Surrogate-model predictions

We ran ML-estimated r2SCAN+rVV10 on orthorhombic Zr₂Se (100)/orthorhombic Ti₉Se₂ (100) and found that its work of separation (WoS) is 3.19 J m⁻².

We ran ML-estimated r2SCAN+rVV10 on cubic HfB₁₂ (100)/c-BN (110) (remark: this method failed a lab check: work of separation) and found that its work of separation (WoS) is 2.24 J m⁻².